Surrogate-model predictions

We ran estimated r2SCAN on Si_int [+2] in Hf0.5Zr0.5O2 in hafnia's polar orthorhombic form, with Hf and Zr in alternate (001) planes and found that its energy barrier for diffusion (excluding formation) is 1.65 eV.